Output of a DFT surrogate for real and hypothetical materials:

ML-r2SCAN+U run on BaCaCe2O5 (P4/mmm), at 300 K finished: four-phonon percentage of the total scattering rate of heat-carrying phonons = 16.6
ML-DFT-r2SCAN run on Cu2MoO4 (P-1), at 300 K finished: four-phonon percentage of the total scattering rate of heat-carrying phonons = 20.5
ML-r2SCAN+rVV10 run on ZnInAsS (P4/nbm), at 300 K finished: four-phonon percentage of the total scattering rate of heat-carrying phonons = 19.6
ML-DFT-r2SCAN run on TaAlPb2O6 (Fm-3m), at 300 K finished: four-phonon percentage of the total scattering rate of heat-carrying phonons = 18.2
ML-DFT-r2SCAN run on ZnF2 (P42/mnm), at 300 K finished: four-phonon percentage of the total scattering rate of heat-carrying phonons = 11.9
ML-DFT-r2SCAN run on SrCuO2(O2) (P-1), at 300 K finished: four-phonon percentage of the total scattering rate of heat-carrying phonons = 10.7
ML-r2SCAN+rVV10 run on RuDy2K2Br5O4 (P1), at 300 K finished: four-phonon percentage of the total scattering rate of heat-carrying phonons = 18.4
ML-r2SCAN+U run on SnInBiO6 (P42nm), at 300 K finished: four-phonon percentage of the total scattering rate of heat-carrying phonons = 4.20
ML-DFT-r2SCAN run on Al2AsP (Pca21), at 300 K finished: four-phonon percentage of the total scattering rate of heat-carrying phonons = 6.7
ML-r2SCAN+rVV10 run on PdRb2I2Br4 (I4/mmm), at 300 K finished: four-phonon percentage of the total scattering rate of heat-carrying phonons = 26.1
ML-r2SCAN+U run on Co3Ge3B2CO12 (Pnma), at 300 K finished: four-phonon percentage of the total scattering rate of heat-carrying phonons = 4.24
ML-r2SCAN+rVV10 run on Sb2SeS2 (R-3m), at 300 K finished: four-phonon percentage of the total scattering rate of heat-carrying phonons = 12.6
ML-DFT-r2SCAN run on Ba3InN3 (P63/m), at 300 K finished: four-phonon percentage of the total scattering rate of heat-carrying phonons = 7.6
ML-DFT-r2SCAN run on In2C3N6 (R-3c), at 300 K finished: four-phonon percentage of the total scattering rate of heat-carrying phonons = 28.5
ML-r2SCAN+rVV10 run on YPSe2O2 (P-1), at 300 K finished: four-phonon percentage of the total scattering rate of heat-carrying phonons = 14.5
ML-DFT-r2SCAN run on Sc2Ba3Ge4O14 (P321), at 300 K finished: four-phonon percentage of the total scattering rate of heat-carrying phonons = 5.00